Estimates from a network trained on simulations (not first-principles results)

strontium lanthanum ruthenium oxide Sr2LaRuO6 (space group No. 123) | ML-DFT-r2SCAN | E_f -2.60 eV atom⁻¹
vanadium germanide V5Ge4 (space group No. 87), (001) face | ML-DFT-r2SCAN | E_vac − EF 4.46 eV
AgInSiSe4 (space group No. 82) | ML-HSE06+D3 | predicted bandgap energy 2.35 eV
ordered Cd0.5Zn0.5P (space group No. 14) | ML-DFT-r2SCAN | average LTC at room temperature excluding isotope scattering, from r2SCAN Boltzmann transport calculations 2.20 W/(m K)
indium nickel carbide In7NiC5 (space group No. 63) | ML-DFT-r2SCAN | unscreened plasma frequency 3.27 eV
strontium hydride fluoride (SrHF) (space group No. 129) | ML-DFT-r2SCAN | static relative permittivity 8.3
gadolinium scandium chloride GdScCl6 (space group No. 5), (110) face, from the bulk band edges | ML-r2SCAN+rVV10 | IP 8.56 eV
ZnCdSe (Zn content 18.75%)–InGaSb (In content 31.25%) heterointerface on GaSb(001) | ML-HSE06 + spin-orbit coupling (remark: this method failed a lab check) | conduction band offset Ec(In0.3125Ga0.6875Sb) − Ec(Zn0.1875Cd0.8125Se) 0.43 eV
calcium sulfite (CaSO3) (space group No. 11) | ML-DFT-r2SCAN (remark: without LO-TO splitting) | ω_max(Γ) 1008 cm^-1
Ti3VInSn3O10 (space group No. 2) | ML-DFT-r2SCAN | r2SCAN electronic dielectric constant 7.48
SiO0.44N1.04/GaN gate stack | ML-r2SCAN with hybrid band edges (remark: a learned potential made the glass; this method failed a lab check) | ΔEc (Si1O0.44N1.04 relative to GaN) 2.63 eV
amorphous Co70Zr13Mo17 | ML-DFT-r2SCAN (remark: a learned potential made the glass; the modulus is about 15% above a fully relaxed glass's) | modulus of elasticity in tension 145 GPa
Ba8Mg2PIrAu2 (110) (space group No. 12) | ML-DFT-PBEsol | surface energy per unit area 0.40 J/m²
ordered VGe0.5Si0.5As (10-2) (space group No. 11) | ML-RPBE | energy of adsorption of CO (GGA-RPBE) -1.03 eV
sodium yttrium sulfide NaY2S3 (space group No. 164), (01-12) face | ML-r2SCAN+rVV10 | surface energy per unit area 0.69 J/m²
NaZrSb (space group P4/nmm) | ML-DFT-r2SCAN | predicted bandgap energy 0.00 eV
H in Ru at 400 K | ML-DFT-r2SCAN | free energy of grain boundary segregation -0.53 eV
KCl (100) (Fm-3m) on top of AlN (0001)A (P6_3mc), fit 2 | ML-r2SCAN+rVV10 (remark: this method failed a lab check) | work per unit area to separate the interface into two free surfaces 0.91 J/m²
yttrium cobalt germanide Y3Co4Ge (space group No. 139), (101) face | ML-DFT-r2SCAN | surface energy per unit area 1.36 J/m²
V3CrO9 (space group Cc) | ML-DFT-r2SCAN | me* 2.47 m₀
In0.5Ga0.5As0.1875P0.375Sb0.4375/GaSb on GaSb(001) | ML-HSE06 + spin-orbit coupling (remark: this method failed a lab check) | conduction band offset Ec(GaSb) − Ec(In0.5Ga0.5As0.1875P0.375Sb0.4375) 0.41 eV
Al0.1875Ga0.8125As0.875P0.125/AlAs on Ge(110) | ML-HSE06 + spin-orbit coupling (remark: this method failed a lab check) | valence band offset Ev(Al0.1875Ga0.8125As0.875P0.125) − Ev(AlAs) 0.43 eV
Sc-Rh-In compound Sc6Rh2In (space group No. 71), (031) face | ML-DFT-r2SCAN | E_vac − EF 3.69 eV
potassium rubidium manganese sulfide KRbMn3S4 (space group No. 72), at T = 300 K | ML-r2SCAN+rVV10 | isotopically pure κph 1.48 W/(m K)